According to ML-r2SCAN+U, the (100) surface of Rb2TlBO3 (P213) (from the bulk band edges) has an ionization potential (IP) of 3.96 eV.
At the ML-r2SCAN+rVV10 level, the (021) Y2ScAg3S6 surface (Pbca) (from the bulk band edges) shows an ionization potential (IP) of 5.85 eV.
According to ML-HSE06, the (01-1) SrMoF6 surface (P-1) (from the bulk band edges) has an ionization potential (IP) of 7.52 eV.
According to ML-r²SCAN, the (100) double perovskite Ca2InTaO6 surface (from the bulk band edges) has an ionization potential (IP) of 6.93 eV.
At the ML-HSE06 level, the (010) Cu3Nb2N3S surface (Pc) (from the bulk band edges) shows an ionization potential (IP) of 5.07 eV.
At the ML-HSE06 level, the (001) surface of Sb2Mg3 (P-1) (from the bulk band edges) shows an ionization potential (IP) of 4.67 eV.
According to ML-r²SCAN, the (010) surface of C4H6O2N2 (Pc) (from the bulk band edges) has an ionization potential (IP) of 6.49 eV.
According to ML-r²SCAN, the (010) surface of Ra2CaUO6 (P21/c) (from the bulk band edges) has an ionization potential (IP) of 5.82 eV.
According to ML-HSE06, the (011) NaC2N3 surface (P21/c) (from the bulk band edges) has an ionization potential (IP) of 6.98 eV.
According to ML-HSE06, the (001) surface of BSCl (Pnma) (from the bulk band edges) has an ionization potential (IP) of 7.37 eV.
According to ML-r²SCAN, the (131) Ba2MgUN4 surface (Fddd) (from the bulk band edges) has an ionization potential (IP) of 2.94 eV.
At the ML-HSE06 level, the (310) MoO3 surface (Pbcn) (from the bulk band edges) shows an ionization potential (IP) of 9.31 eV.
According to ML-r2SCAN+U, the (10-10) TlZnCl3 surface (P63/mmc) (from the bulk band edges) has an ionization potential (IP) of 6.87 eV.
According to ML-HSE06, the (110) ScFeO3 surface (Pnma) (from the bulk band edges) has an ionization potential (IP) of 7.03 eV.
At the ML-HSE06 level, the (100) Zr3Nb2SnSe2O12 surface (P-1) (from the bulk band edges) shows an ionization potential (IP) of 6.12 eV.
According to ML-HSE06, the (112) CsRhSeS surface (P-4m2) (from the bulk band edges) has an ionization potential (IP) of 4.40 eV.
At the ML-HSE06 level, the (110) surface of La4Fe2O3S6 (Iba2) (from the bulk band edges) shows an ionization potential (IP) of 6.12 eV.
At the ML-HSE06 level, the (111) surface of AgS2O6F2 (P-1) (from the bulk band edges) shows an ionization potential (IP) of 9.15 eV.
At the ML-HSE06 level, the (100) surface of C40I26Rb2O8 (C2/c) (from the bulk band edges) shows an ionization potential (IP) of 5.72 eV.
According to ML-HSE06, the (001) surface of Ta3O6(AsO4) (P-4m2) (from the bulk band edges) has an ionization potential (IP) of 9.22 eV.
According to ML-r²SCAN, the (11-20) Na3CaB5O10 surface (R-3) (from the bulk band edges) has an ionization potential (IP) of 5.43 eV.
According to ML-HSE06, the (0001) K2SrMo2O8 surface (R-3m) (from the bulk band edges) has an ionization potential (IP) of 6.47 eV.
According to ML-HSE06, the (10-2) surface of CsKNbCuS4 (P1) (from the bulk band edges) has an ionization potential (IP) of 5.09 eV.
At the ML-r²SCAN level, the (010) LaMnSbO6 surface (Pna21) (from the bulk band edges) shows an ionization potential (IP) of 7.02 eV.